crystal; symmetry; theory; resistivity at 300 K [μΩ cm]
Ni5ZnN2 (nickel zinc nitride); Pmmm; ML-r²SCAN; 48
FeBe4Al intermetallic; F-43m; ML-r²SCAN; 23.6
PaV6Ge6As3; P31m; ML-r²SCAN; 96
Cu2HfAg; Fm-3m; ML-PBEsol with spin–orbit coupling; 21.8
CoIr5 intermetallic; P2/m; ML-GGA-PBEsol; 12.5
Ni3Hf intermetallic; Pm-3m; ML-r²SCAN; 13.6
CaTaNb5C10 (calcium tantalum niobium carbide); Pnnn; ML-r²SCAN; 78
Ti3Mg intermetallic; R-3m; ML-r²SCAN; 90